Within ML-r2SCAN+rVV10, amorphous Si64Sr36 oxynitride with 60% N (remark: a learned potential made the glass) is found to have a formation energy of -1.99 eV/atom.

a-LaHfOx (La:Hf = 87:13) was studied in ML-r2SCAN+rVV10 (remark: a learned potential made the glass), where its formation energy equals -3.70 eV/atom.

Within ML-r2SCAN+rVV10, amorphous La59Nb27Hf14 oxide (remark: a learned potential made the glass) is found to have a formation energy of -3.55 eV/atom.

Within ML-r2SCAN+rVV10, a-Si0.64B0.33Al0.03Ox (remark: a learned potential made the glass) is found to have a formation energy of -2.84 eV/atom.

amorphous Ti20Ge33Se47 was studied in ML-r2SCAN+rVV10 (remark: a learned potential made the glass), where its formation energy equals -0.47 eV/atom.

a-NH (atomic ratio N:H = 68:32, ρ = 2.789 g/cm³) was studied in ML-r2SCAN+rVV10 (remark: a learned potential made the glass), where its formation energy equals 0.09 eV/atom.

amorphous W–Ni–Ta–P alloy (30 at.% W, 25 at.% Ni, 16 at.% Ta and 29 at.% P) was studied in ML-r2SCAN (remark: a learned potential made the glass), where its formation energy equals -0.24 eV/atom.

amorphous Si47Al28La25 oxynitride with 47% N was studied in ML-r2SCAN+rVV10 (remark: a learned potential made the glass), where its formation energy equals -2.33 eV/atom.